Estimated by a model fitted to DFT

According to ML-predicted r²SCAN+rVV10, Fd-3m YRh2(100) on R-3m LiPb(10-11) has a work of separation W_sep of 2.2 J/m2.